Rough figures, taken from calculations and perturbed at random

4H-silicon carbide, vanadium incorporated on the Si sublattice paired with a Si-on-C antisite defect by approximate HSE => E_bind (neutral pair from neutral constituents, energy released on pairing) 0.63 eV
beta-Ga2O3 (C2/m), F on O's site next to N on O's site by approximate HSE (remark: F_O–N_O(+4) may not be converged) => E_bind (Fermi level at the host's own trapped hole's level, energy released on pairing) -1.92 eV
monoclinic hafnia, Al–Al complex (Al_{Hf}–Al_{Hf}) by approximate HSE (remark: the host may rearrange around Al_Hf–Al_Hf(+2); a lower state of Al_Hf–Al_Hf(+2) may be missing) => (0/+2) charge transition level above the VBM 0.55 eV
theta-aluminum oxide, vacancy–Hf complex (v_{Al}–Hf_{Al}) by approximate HSE (remark: v_Al(+2) can rearrange into a lower defect; the host may rearrange around v_Al(+2)) => E_bind (E_F at the VBM, energy released on pairing) -0.94 eV
ordered ferroelectric Hf0.5Zr0.5O2, B diffusing interstitially, triply positive by approximate r²SCAN => migration barrier along [1 0 0] 0.58 eV
cubic gallium arsenide, As–As complex (As_{Ga}–As_{Ga}) by approximate HSE (remark: the host may rearrange around As_Ga–As_Ga(0); at or just beyond a band edge in HSE06) => (-2/0) charge transition level above the VBM 1.35 eV
ZnTe (F-43m), N on Te's site next to interstitial H by approximate HSE (remark: the host may rearrange around N_Te–H_i(-2)) => (-2/0) charge transition level above the VBM 2.11 eV
wurtzite aluminum nitride, Pt diffusing interstitially, net charge 0 by approximate r²SCAN => migration barrier within the (0 0 1) plane 1.22 eV
IGZO (P2/m, No. 10), H–vacancy complex (H_{i}–v_{Zn}), ordered mixed crystal by approximate HSE (remark: the host may rearrange around v_Zn–H_i(+2); a lower state of v_Zn–H_i(+2) may be missing; the host may rearrange around v_Zn(+1); a lower state of v_Zn(+1) may be missing) => E_bind (E_F at the VBM, energy released on pairing) 0.57 eV
α-quartz silica (P3_221, No. 154), Ge–C complex (Ge_{Si}–C_{O}) by approximate HSE (remark: C_O–Ge_Si(+2) has rearranged away from the named sites; C_O–Ge_Si can rearrange into a lower defect) => (0/+2) charge transition level above the VBM 2.52 eV
α-gallium nitride, vacancy–S complex (v_{Ga}–S_{N}) by approximate HSE (remark: S_N–v_Ga can rearrange into a lower defect) => E_bind (neutral pair from neutral constituents, energy released on pairing) 4.06 eV
InP (F-43m), N migration by the interstitial mechanism, zinc-blende, charge +1, unpaired electrons: 2 by approximate HSE (remark: If the spin changes on the way, to 0 unpaired electrons, the barrier in r2SCAN could be as low as 1.08 eV; If the spin changes on the way, to 0 unpaired electrons, the barrier in HSE06 could be as low as 1.18 eV) => 3D migration barrier 1.54 eV
diamond cubic silicon (Fd-3m, No. 227), Cl–Sn complex (Cl_{i}–Sn_{Si}) by approximate HSE (remark: at or just beyond a band edge in HSE06) => (-1/0) charge transition level above the VBM 1.3 eV
magnesium oxide (Fm-3m, No. 225), H–vacancy complex (H_{i}–v_{O}) by approximate HSE (remark: the atom fills the vacancy) => E_bind (E_F at midgap, energy released on pairing) 3.56 eV
zircon-type hafnium silicate, N diffusing interstitially, triply positive by approximate r²SCAN => 3D migration barrier 1.74 eV
zinc blende cadmium telluride, H–vacancy complex (H_{i}–v_{Te}) by approximate HSE => E_bind ((v_{Te}-H_{i})⁻¹ from v_{Te}⁰ + H_{i}⁻¹, energy released on pairing) 1.29 eV
wurtzite zinc oxide, diffusion of Zn-site Ga via Zn vacancies, singly negative by approximate r²SCAN => migration barrier within the (0 0 1) plane 1.37 eV